A fitted model's guesses for materials that may not exist:

Calculations on the LaIn₀.₂₅Al₀.₇₅O₃/Na₀.₅K₀.₅SbO₃ interface grown on GdScO₃(001) with an ML model of a dielectric-dependent hybrid + SOC (remark: this method failed a lab check) yield a hole barrier from the first layer into the second of 0.49 eV. With an ML model of a dielectric-dependent hybrid + SOC, we obtain for LaSc0.75In0.25O3/BiAl0.25Sc0.75O3 on CaTiO3(001) (remark: this method failed a lab check) a hole barrier from the first layer into the second of -1.04 eV. With an ML model of a dielectric-dependent hybrid + SOC, we obtain for the β-Ga₁.₇₅In₀.₂₅O₃/β-Al₁.₂₅In₀.₂₅Ga₀.₅O₃ interface grown on β-Al₀.₂₅In₀.₅Ga₁.₂₅O₃(010) (remark: this method failed a lab check) a hole barrier from the first layer into the second of 0.11 eV. Calculations on the Pb₀.₅Sr₀.₅TiO₃/SrSnO₃ interface grown on Ba₀.₅Pb₀.₅ZrO₃(001) with an ML model of a dielectric-dependent hybrid + SOC (remark: this method failed a lab check) yield a hole barrier from the first layer into the second of 1.42 eV. With an ML model of a dielectric-dependent hybrid + SOC, we obtain for the β-In₀.₂₅Al₀.₇₅GaO₃/β-Al₀.₂₅In₀.₅Ga₁.₂₅O₃ interface grown on β-Ga₂O₃(−201) (remark: this method failed a lab check) a hole barrier from the first layer into the second of -0.34 eV. With an ML model of a dielectric-dependent hybrid + SOC, we obtain for the KNbO₃/Pb₀.₅Sr₀.₅HfO₃ interface grown on SrHfO₃(001) (remark: this method failed a lab check) a hole barrier from the first layer into the second of -0.52 eV. Calculations on NaTa0.25Sb0.75O3/PbHf0.5Ti0.5O3 on Sr0.5Pb0.5TiO3(001) with an ML model of a dielectric-dependent hybrid + SOC (remark: this method failed a lab check) yield a hole barrier from the first layer into the second of -1.69 eV. Calculations on the KNbO₃/BiY₀.₇₅In₀.₂₅O₃ interface grown on BiAlO₃(001) with an ML model of a dielectric-dependent hybrid + SOC (remark: this method failed a lab check) yield a hole barrier from the first layer into the second of -1.25 eV. Calculations on the LaAlO₃/Pb₀.₅Ca₀.₅ZrO₃ interface grown on LaAl₀.₅Sc₀.₅O₃(001) with an ML model of a dielectric-dependent hybrid + SOC (remark: this method failed a lab check) yield a hole barrier from the first layer into the second of -1.11 eV. Calculations on Sr0.5Ca0.5HfO3/Ba0.5Pb0.5Hf0.5Ti0.5O3 on KNbO3(001) with an ML model of a dielectric-dependent hybrid + SOC (remark: this method failed a lab check) yield a hole barrier from the first layer into the second of -1.13 eV. Calculations on the K₀.₅Ag₀.₅Ta₀.₇₅Nb₀.₂₅O₃/KNb₀.₇₅Ta₀.₂₅O₃ interface grown on BaSnO₃(001) with an ML model of a dielectric-dependent hybrid + SOC (remark: this method failed a lab check) yield a hole barrier from the first layer into the second of 0.05 eV. Calculations on β-Al1.5In0.25Ga0.25O3/β-Al0.25In0.5Ga1.25O3 on β-Al0.25Ga1.75O3(−201) with an ML model of a dielectric-dependent hybrid + SOC (remark: this method failed a lab check) yield a hole barrier from the first layer into the second of -0.58 eV. Calculations on the LaLuO₃/NaSbO₃ interface grown on NaNbO₃(001) with an ML model of a dielectric-dependent hybrid + SOC (remark: this method failed a lab check) yield a hole barrier from the first layer into the second of 1.37 eV. With an ML model of a dielectric-dependent hybrid + SOC, we obtain for the LaGaO₃/PbTi₀.₇₅Sn₀.₂₅O₃ interface grown on K₀.₅Na₀.₅NbO₃(001) (remark: this method failed a lab check) a hole barrier from the first layer into the second of -1.04 eV. Calculations on the PbGe₀.₂₅Zr₀.₇₅O₃/Ba₀.₅Sr₀.₅Zr₀.₂₅Hf₀.₇₅O₃ interface grown on NdGaO₃(001) with an ML model of a dielectric-dependent hybrid + SOC (remark: this method failed a lab check) yield a hole barrier from the first layer into the second of 1.27 eV. Calculations on K0.5Ag0.5NbO3/BaSn0.5Ge0.5O3 on KTa0.25Nb0.75O3(001) with an ML model of a dielectric-dependent hybrid + SOC (remark: this method failed a lab check) yield a hole barrier from the first layer into the second of 0.37 eV. With an ML model of a dielectric-dependent hybrid + SOC, we obtain for the Ba₀.₅Pb₀.₅Ti₀.₇₅Ge₀.₂₅O₃/NaTaO₃ interface grown on BaSn₀.₂₅Ti₀.₇₅O₃(001) (remark: this method failed a lab check) a hole barrier from the first layer into the second of 0.75 eV. With an ML model of a dielectric-dependent hybrid + SOC, we obtain for LaGaO3/LaScO3 on K0.5Ag0.5TaO3(001) (remark: this method failed a lab check) a hole barrier from the first layer into the second of -0.05 eV. Calculations on β-Al0.5Ga1.5O3/β-AlIn0.5Ga0.5O3 on β-Al0.75Ga1.25O3(010) with an ML model of a dielectric-dependent hybrid + SOC (remark: this method failed a lab check) yield a hole barrier from the first layer into the second of 0.06 eV. With an ML model of a dielectric-dependent hybrid + SOC, we obtain for the LaSc₀.₂₅Ga₀.₇₅O₃/LaIn₀.₅Al₀.₅O₃ interface grown on NaTaO₃(001) (remark: this method failed a lab check) a hole barrier from the first layer into the second of 0.05 eV. Calculations on the KTaO₃/Sr₀.₅Ca₀.₅Hf₀.₂₅Sn₀.₇₅O₃ interface grown on SrTiO₃(001) with an ML model of a dielectric-dependent hybrid + SOC (remark: this method failed a lab check) yield a hole barrier from the first layer into the second of 0.41 eV. With an ML model of a dielectric-dependent hybrid + SOC, we obtain for the β-Ga₀.₇₅Al₁.₂₅O₃/β-Al₀.₅In₀.₂₅Ga₁.₂₅O₃ interface grown on β-AlIn₀.₅Ga₀.₅O₃(010) (remark: this method failed a lab check) a hole barrier from the first layer into the second of -0.16 eV. With an ML model of a dielectric-dependent hybrid + SOC, we obtain for the β-Ga₁.₂₅Al₀.₇₅O₃/β-AlGaO₃ interface grown on β-Ga₂O₃(010) (remark: this method failed a lab check) a hole barrier from the first layer into the second of 0.03 eV. With an ML model of a dielectric-dependent hybrid + SOC, we obtain for the YScO₃/SrSn₀.₇₅Zr₀.₂₅O₃ interface grown on AgNbO₃(001) (remark: this method failed a lab check) a hole barrier from the first layer into the second of 0.80 eV.